At the ML-r2SCAN with HSE06 band edges level, a vacancy on the H sublattice in C13H15NO5S in P-1 (remark: further charges may be stable) shows a transition level ε(0/-) measured from the VBM of 2.59 eV.